Estimates, from a fitted model

For each compound: ML-estimated melting point [K]; ML-estimated modulus of rigidity [GPa]
P1 Pb1 Te3 is 860 12.0
Na12 O9 Sn2 is 1400 33.8
WBr4O is 520 9.2
Tm4Nb2O11 is 2300 77
Al0.2In0.8AgSe2 is 1100 14.5
Co1 Cs2 O4 is 870 10.7
Cu8 Sn3 is 1100 43.7
Br3 Mg1 Rb1 is 820 9.5
F5 La1 Rb2 is 1200 15.7
Ga7 K5 is 830 14.4
Cr1.06Ga0.15Te2 is 1200 22.0
BePt is 2100 87
Ce0.55Ho0.45 is 1100 16.1
Al1 Br10 K4 Tb1 is 780 6.9
Ag3 Bi1 Cd1 Sc2 Se7 is 1200 21.7
NaAl2 is 890 24.6